Estimated by a model fitted to DFT

compound & symmetry & case & functional & remark & result \\
\hline
BN & F-43m & Mg on B's site next to Na on B's site & estimated HSE06 & shallow levels aren't counted & E(+2/+1) - E_VBM 0.06 eV \\
rutile TiO2 & - & defect pair of a S substitutional on O and a Ga substitutional on O (S_O–Ga_O) & ML-predicted HSE06 & - & association energy for Ga_O^+5 + S_O^+3 -> (Ga_O–S_O)^+8 (energy released on pairing) -0.21 eV \\
beta-Si3N4 & P63/m, hexagonal & defect pair of a Se substitutional on N and an In substitutional on Si (Se_N–In_Si) & ML-estimated HSE06 & - & association energy for neutral defects (energy released on pairing) 5.18 eV \\
bixbyite In2O3 & Ia-3 & Mo on In's site next to Na on In's site & surrogate HSE06 & - & association energy for Mo_In^+3 + Na_In^-1 -> (Mo_In–Na_In)^+2 (energy released on pairing) 1.72 eV \\
hexagonal La2O3 & - & O-vacancy-assisted migration of O-site S, doubly negative & ML-r2SCAN & - & migration barrier 2.85 eV \\
wurtzite ZnO & - & defect pair of interstitial Cu and a Cu substitutional on Zn (Cu_i–Cu_Zn) & estimated HSE06 & - & association energy for Cu_Zn^0 + Cu_i^+1 + e⁻ -> (Cu_Zn–Cu_i)^0 (energy released on pairing) 1.12 eV \\
CuAu-I ordered In0.5Ga0.5As & P-4m2, tetragonal & defect pair of an In vacancy defect and a P substitutional on Ga (v_In–P_Ga), an ordered alloy & ML-predicted HSE06 & shallow levels aren't counted & acceptor ionization energy (0/−1) 0.49 eV \\
zinc-blende Si0.5Ge0.5 & F-43m, cubic & defect pair of a Ge vacancy defect and an In substitutional on Si (v_Ge–In_Si), an ordered alloy & surrogate HSE06 & shallow levels aren't counted & E(−1/−2) - E_VBM 0.85 eV \\
alpha-CaF2 & - & defect pair of interstitial vanadium and interstitial Li & estimated HSE06 & shallow levels aren't counted & E(+1/0) - E_VBM 7.84 eV \\
zinc-blende InP & F-43m & interstitial C next to interstitial Li & ML-predicted HSE06 & - & association energy for C_i^0 + Li_i^+1 -> (C_i–Li_i)^+1 (energy released on pairing) 0.5 eV \\
rock-salt MgO & - & migration of the As interstitial, net charge +5 & estimated r2SCAN & - & migration barrier 3.2 eV \\
tetragonal rutile SnO2 & - & defect pair of a Mg substitutional on Sn and an I substitutional on O (Mg_Sn–I_O) & ML-predicted HSE06 & - & association energy for I_O^+1 + Mg_Sn^-2 -> (I_O–Mg_Sn)^-1 (energy released on pairing) 1.77 eV \\